Values estimated by a neural network (not first-principles results)

Within ML-r2SCAN+rVV10, amorphous SiGeSrON (19.5 at.% Si, 14.4 at.% Ge, 5.1 at.% Sr, 37.2 at.% O and 23.8 at.% N) (remark: a learned potential made the glass) is found to have a mass density (ρ) of 3.6 g cm⁻³. Within ML-r2SCAN+rVV10, Cr3MgGeSe4S4 (space group #1) (T = 300 K) is found to have a lattice thermal conductivity without isotope scattering of 7 W/mK. Within ML-r2SCAN, cubic perovskite sodium magnesium hydride is found to have an electron effective mass of 0.4 mₑ. Within ML-r2SCAN, B2Mg3W3N9 (space group #157) is found to have a bulk modulus K of 245 GPa. CaNdCdSbO6 (space group P21/c) was studied in ML-r2SCAN (remark: 4f levels left out), where its estimated VBM–CBM gap equals 3.3 eV. RbKSiS3 (space group C2/m) was studied in ML-r2SCAN+rVV10, where its electron effective mass equals 1.0 mₑ. Within ML-r2SCAN+rVV10, amorphous S-Te-As (20 at.% Te and 13 at.% As, balance S) (remark: a learned potential made the glass) is found to have an energy of formation from the elements of 0.1 eV per atom. the Hf0.7Zn0.3O1.7–gallium nitride interface was studied in ML-r2SCAN with hybrid band edges (remark: a learned potential made the glass; this method failed a lab check), where its conduction band offset (CBO, Hf0.7Zn0.3O1.7 relative to GaN) equals 1.5 eV. a (12-2)-oriented MgCa8Sr4 surface (space group #10) was studied in an ML model of the study of adsorption in HSE06 (starting from r2SCAN's structures), where its HSE06 ΔE_ads(O) equals -2.9 eV. Within ML-r2SCAN, AlGaPt6Ba2 (space group #166) is found to have a plasma frequency of 2.5 eV. a (10-12)-oriented AuPt surface (space group #194) was studied in ML-BEEF-vdW, on RPBE's structures, where its BEEF-vdW oxygen adsorption energy E_ads equals 1.6 eV. Within ML-HSE06, TlSnF6 (space group R-3m) is found to have an estimated VBM–CBM gap of 2.6 eV. Within ML-r2SCAN, FeAsO2Cl (space group #11) is found to have an ion-clamped dielectric constant (r²SCAN) of 4.4. a tetragonal barium orthoplumbate (001)/cubic calcium oxide (100) junction was studied in ML-r2SCAN+rVV10 (remark: this method failed a lab check), where its interfacial work of separation equals 0.6 J/m². Pt2Mg2Sc (space group #59) was studied in ML-r2SCAN, where its plasma frequency equals 4.6 eV. Within ML-r2SCAN+rVV10 with HSE06 band edges, strontium hafnate (001) with a thallium (0001) overlayer is found to have an n-SBH of 2.0 eV. Within ML-RPBE, a (110)-oriented silver thioarsenate surface (space group #215) is found to have a H adsorption energy (RPBE) of 0.1 eV. Within ML-r2SCAN with HSE06 band edges, an YIr/4H-SiC (000-1) Schottky contact (remark: this method failed a lab check) is found to have an n-SBH of 1.8 eV. Au substituting for S in Ba6SeS5 (space group #12) was studied in ML-r2SCAN+rVV10 with HSE06 band edges (remark: further charges may be stable), where its (−/0) thermodynamic transition level above the valence band edge equals 2.0 eV. Mo2Sc2NaBa2KO12 (space group #216) was studied in ML-r2SCAN, where its ε∞ equals 5.0. Within ML-r2SCAN+rVV10, As/Ge site exchange in GeAsSe3 (space group #148) (charge: 0) is found to have an energy cost of swapping two nearby atoms of 1.2 eV. Within ML-r2SCAN, amorphous La37Al36Si27 oxide (remark: a learned potential made the glass) is found to have a form. energy of -3.3 eV per atom. a fcc gold (111)/tetragonal PdHg (110) junction was studied in ML-r2SCAN+rVV10 (remark: this method failed a lab check), where its interfacial work of separation equals 2.2 J/m². Within an ML model of a dielectric-dependent hybrid + SOC, the interface of β-In0.25Ga1.75O3 with β-Al0.75In0.5Ga0.75O3 on a (010) β-In2O3 substrate (remark: this method failed a lab check) is found to have a CBM of β-Al0.75In0.5Ga0.75O3 relative to β-In0.25Ga1.75O3 of 0.3 eV.